Estimates from a network trained on simulations:

[ML-r²SCAN+rVV10] Fm-3m NaCl(100) on F-43m CdSe(110) (remark: this method failed a lab check): work of separation W_sep = 0.21 J/m²
[ML-r²SCAN+rVV10 with HSE06 band edges] tetragonal CaZnF4(001)/trigonal BaMg2Sb2(0001) heterojunction: valence band offset (CaZnF4 relative to BaMg2Sb2) = -6.13 eV
[ML-r²SCAN] Pt2Ge on AlGaAs2(110): interfacial energy γ = 0.25 J/m²
[an ML model of a learned potential] silicon tantalum titanium oxide glass (Ta/(Si+Ta+Ti) = 0.27, Ti/(Si+Ta+Ti) = 0.12): mass per unit volume = 3.60 g/cm³
[ML-r²SCAN] V4Mn5Ga (P4/mmm): ΔHf = -0.22 eV per atom
[an ML model of a dielectric-dependent hybrid + spin-orbit coupling] β-Al0.5Ga1.5O3/β-AlIn0.5Ga0.5O3 interface on β-Ga2O3(−201) (remark: this method failed a lab check): conduction band offset (β-AlIn0.5Ga0.5O3 relative to β-Al0.5Ga1.5O3) = -0.04 eV
[ML-HSE06] USc2Hg2Se6 (#12): predicted energy band gap = 1.39 eV
[ML-r²SCAN with HSE06 band edges] Hf3O3N2 (#8), native N interstitial (remark: further charges may be stable): transition level ε(+/0) measured from the VBM = 1.32 eV
[ML-r²SCAN] amorphous HfO2/crystalline HfCdN2 interface (remark: a learned potential made the glass; this method failed a lab check): effective gate work function φm,eff = 4.05 eV
[ML-r²SCAN with HSE06's shift] magnesium barium oxide glass (Mg0.65Ba0.35O) (remark: a learned potential made the glass; this method failed a lab check): predicted optical band gap (Tauc) = 4.18 eV
[ML-r²SCAN] glassy Co-Zr-Fe (24 at.% Zr and 9 at.% Fe, balance Co) (remark: a learned potential made the glass): density (d) = 8.11 g/cm³
[ML-r²SCAN+rVV10 with HSE06 band edges] cubic CoAl(110)/tetragonal SnO2(100) interface (remark: this method failed a lab check): barrier height ΦBn = -0.42 eV
[ML-r²SCAN+rVV10] W(100) [Pm-3n]/rhombohedral Ga2O3(0001) (remark: this method failed a lab check): work of separation W_sep = 2.64 J/m²
[ML-r²SCAN] Ba2Sr2Zn3Pd3 (Pnma): rigidity modulus = 14.3 GPa
[ML-r²SCAN] ZrMg14Si (#38): ΔHf = 0.02 eV per atom
[ML-HSE06] (0 0 1) Al3Er2N5 surface (#10), from the bulk band edges (remark: 4f levels left out): ionization potential (IP) = 4.46 eV
[ML-r²SCAN+rVV10 with HSE06 band edges] Au(111)–1L PdS2 interface (remark: this method failed a lab check): barrier height ΦBn = 0.59 eV
[ML-r²SCAN+rVV10] La4Ba4Si2S9 (#55), neutral missing S atom, S-rich regime: ΔEf = 4.73 eV
[ML-DD-RSH-CAM] SrSi7P10 (#1), Li incorporated on the Sr sublattice (remark: further charges may be stable): transition level ε(+/0) measured from the VBM = 0.24 eV
[ML-r²SCAN with HSE06's shift] aluminum boron silicon potassium oxide glass (B/(Al+B+Si+K) = 0.25, Si/(Al+B+Si+K) = 0.12, K/(Al+B+Si+K) = 0.07) (remark: a learned potential made the glass; this method failed a lab check): predicted optical band gap (Tauc) = 6.28 eV
[ML-GW (G₀W₀@r²SCAN)] Ra2CaB2O6 (#12): predicted energy band gap = 6.72 eV
[ML-r²SCAN] Al (Fm-3m), dilute Ag solute: heat of solution ΔH_sol from the pure element = 0.21 eV
[ML-r²SCAN] amorphous HfO2/largely disordered AuMn interface, with 7 O/nm² at the interface (remark: a learned potential made the glass; this method failed a lab check): effective gate work function φm,eff = 5.35 eV
[ML-r²SCAN+rVV10 with HSE06 band edges] As(01-12)–1L BiOBr interface (remark: this method failed a lab check): barrier height ΦBn = -0.21 eV
[ML-PBEsol] (2 1 3) FeVTa6 surface (#139): surface energy = 2.92 J/m²
[ML-r²SCAN+rVV10] tin silicon indium gallium oxide glass (Sn0.81Si0.09In0.06Ga0.04O1.95) (remark: a learned potential made the glass): density (d) = 6.19 g/cm³
[ML-HSE06 + spin-orbit coupling] In0.4375Ga0.5625As/Al0.375Ga0.625As0.75Sb0.25 interface on InP(001) (remark: this method failed a lab check): valence band offset (In0.4375Ga0.5625As relative to Al0.375Ga0.625As0.75Sb0.25) = -0.10 eV
[ML-r²SCAN] Ag6GeF12 (#148): ωp = 0.50 eV
[an ML model of the study of a defect (r²SCAN, against HSE06's band edges)] Zr3Pt3Sb4 (I-43d), Sn on Pt's site (remark: further charges may be stable): defect formation energy E_f (EF at midgap, most favorable chemical potentials) = 3.45 eV
[ML-r²SCAN] Rb5ScSe4 (Pmmn): mh = 5.1 mₑ
[ML-r²SCAN] gallium indium tantalum oxide glass (In/(Ga+In+Ta) = 0.32, Ta/(Ga+In+Ta) = 0.31) (remark: a learned potential made the glass): low-frequency dielectric constant = 15.0
[ML-r²SCAN+rVV10 with HSE06 band edges] Cu(100)–1L SnS interface (remark: this method failed a lab check): barrier height ΦBn = 0.76 eV